{"compound": "CuHg2AlTe4", "space_group": "#31", "system": "at 300 kelvin", "method": "ML-DFT-r2SCAN", "isotopically pure lattice thermal conductivity [W/(m K)]": 1.1}
{"compound": "ZrRu on Cd2SeTe(001)", "method": "ML-DFT-r2SCAN", "interface energy [J/m²]": 0.3}
{"compound": "Sb3S4", "space_group": "I-43d", "method": "ML-r²SCAN, quasi-harmonic to first order", "mean linear thermal expansion at 300 K by r2SCAN [10⁻⁶/K]": 23}
{"compound": "a-In–Nb–W–O (14.6 at.% In, 9.5 at.% Nb, 7.6 at.% W and 68.4 at.% O)", "method": "ML-r²SCAN+rVV10", "remark": "a learned potential made the glass", "Young's modulus [GPa]": 70}
{"compound": "Ti3Hf/a-ZrO2 interface, with 7 O/nm² at the interface", "method": "ML-DFT-r2SCAN", "remark": "a learned potential made the glass", "unrelaxed work of separation [J/m²]": 3.6}
{"compound": "(100) TiCu4Po4 surface", "space_group": "#215", "system": "from the bulk band edges", "method": "ML-DFT-HSE06", "ionization potential [eV]": 4.5}
{"compound": "Sc2Ti4O9", "space_group": "#9", "method": "ML-DFT-HSE06", "predicted band gap [eV]": 1.9}
{"compound": "ordered GaAs0.25P0.75", "space_group": "#215", "system": "Ga(i) diffusion, ion charge: 3, path: the easiest", "method": "ML-HSE06 on a learned potential's paths", "migration barrier [eV]": 0.9}
{"compound": "ordered Zn0.75Mg2.25O4", "space_group": "#44", "method": "ML-HSE06, on the structure from r²SCAN", "electronic permittivity": 3.0}
{"compound": "Cs3FeO6", "space_group": "#73", "method": "ML-r²SCAN+U", "shear modulus [GPa]": 9}
{"compound": "BaSiS3", "space_group": "#2", "method": "ML-r²SCAN+rVV10", "formation energy [eV per atom]": -1.6}
{"compound": "P-6m2 LiPd(10-11)/R3m InSe(0001) stack", "method": "ML-r²SCAN+rVV10 with HSE06 band edges", "remark": "this method failed a lab check", "electron barrier [eV]": 0.0}
{"compound": "Ag2BeSiS4", "space_group": "#82", "system": "point defect P(Si)", "method": "ML-r²SCAN with HSE06 band edges", "remark": "further charges may be stable", "transition level above valence band (0/-1) [eV]": 2.3}
{"compound": "Ti (titanium)", "space_group": "#194", "system": "Al as a dilute alloying solute", "method": "ML-DFT-r2SCAN", "heat of solution from its element [eV]": -1.0}
{"compound": "InPoBr", "space_group": "#156", "method": "ML-HSE06+D3", "predicted band gap [eV]": 1.3}
{"compound": "Rb2GaAsTe5", "space_group": "#36", "method": "ML-DFT-HSE06", "predicted band gap [eV]": 0.9}